# Output of a DFT surrogate (not first-principles results)

Calculations on a film of Na₂PtO₂(001) on AlInP₂(100) [zincblende (110)] with ML-r²SCAN+rVV10 with HSE06 band edges yield a valence offset (film less substrate) of 0.7 eV.

With ML-r²SCAN+rVV10 with HSE06 band edges, we obtain for a film of As₂Te₃(100) on AgCl(100) a valence offset (film less substrate) of 0.6 eV.

With ML-r²SCAN+rVV10 with HSE06 band edges, we obtain for a film of NaF(100) on InTaO₄(111̄) a valence offset (film less substrate) of -1.9 eV.

With ML-r²SCAN+rVV10 with HSE06 band edges, we obtain for a film of BaS(100) on MoSe₂(0001), lattice match 2 a valence offset (film less substrate) of 0.1 eV.

Calculations on a film of BaSnF₆(101̄0) on BeSiN₂(010) with ML-r²SCAN+rVV10 with HSE06 band edges yield a valence offset (film less substrate) of -4.1 eV.

With ML-r²SCAN+rVV10 with HSE06 band edges, we obtain for a film of hexagonal BN(0001) on HfSiO₄(110) a valence offset (film less substrate) of 3.0 eV.

With ML-r²SCAN+rVV10 with HSE06 band edges, we obtain for a film of TlInTe₂(110) on Li₃TaO₄(001) a valence offset (film less substrate) of 3.3 eV.

With ML-r²SCAN+rVV10 with HSE06 band edges, we obtain for a film of cubic CdS(100) on monoclinic BiVO₄(111̄) a valence offset (film less substrate) of 0.8 eV.

With ML-r²SCAN+rVV10 with HSE06 band edges, we obtain for F-43m ZnS(111)A on R-3m RbDyO2(0001) (remark: 4f levels left out) a valence offset (film less substrate) of -2.7 eV.

With ML-r²SCAN+rVV10 with HSE06 band edges, we obtain for Pnna BiTaO4(010) on P63/mmc InGaO3(10-12) a valence offset (film less substrate) of 1.1 eV.

With ML-r²SCAN+rVV10 with HSE06 band edges, we obtain for a film of SrF₂(110) on Sc₄C₃(100) a valence offset (film less substrate) of -7.0 eV.

With ML-r²SCAN+rVV10 with HSE06 band edges, we obtain for a film of CuCl(110) on CdTe(110) a valence offset (film less substrate) of -0.1 eV.